Estimates, from a fitted model

Columns: ML-estimated band gap [eV]; ML-estimated static dielectric constant; ML-estimated Debye temperature θ_D [K]; ML-estimated heat of formation [eV/at.]
InTeCl<sub>0.8</sub>F<sub>0.2</sub>: 2.14 13.1 148 -0.9
Ca1.98Mn0.02CuTeO6 (space group P2_1/c, No. 14): 2.61 13.1 463 -2.2
CuCl<sub>2</sub>N<sub>0.99</sub>O<sub>0.01</sub>: 2.52 5.1 179 -0.36
InH<sub>9</sub>C<sub>0.05</sub>N<sub>2.95</sub>Cl<sub>3</sub>: 4.64 6.5 279 -0.64
Yb<sub>2</sub>S<sub>0.06</sub>Te<sub>2.94</sub>: 0.83 18.3 166 -1.5
K<sub>3</sub>CoSn<sub>6</sub>N<sub>6</sub> (potassium cobalt tin nitride): 1.05 14.6 268 -0.14
Ge<sub>2</sub>Bi<sub>1.94</sub>Sb<sub>0.06</sub>Te<sub>5</sub>: 0.34 152 166 -0.23
GeTeOs: 0.60 27.1 314 -0.16
Na<sub>2</sub>Te<sub>3</sub>Se<sub>3</sub>O<sub>16</sub>: 3.55 11.7 297 -1.1
As<sub>2</sub>Te<sub>4</sub>Zn (space group I-42m, tetragonal): 0.69 55 183 -0.18
Ga<sub>1.82</sub>Cu<sub>0.18</sub>S<sub>2.8</sub> (gallium copper sulfide): 2.57 9.4 308 -0.9
LiSb<sub>3</sub>SnSe<sub>6</sub>: 0.95 70 196 -0.44
MgHf<sub>0.2</sub>Zr<sub>0.8</sub>O<sub>3</sub> (magnesium hafnium zirconium oxide): 5.63 20.0 603 -3.5
La<sub>3</sub>RbGeO<sub>7</sub>: 4.95 16.3 356 -3.2
Ge<sub>0.62</sub>Mo<sub>0.38</sub>S<sub>2</sub>: 1.61 10.6 263 -0.55
LiSe<sub>2</sub> (lithium selenide): 1.50 15.2 247 -0.66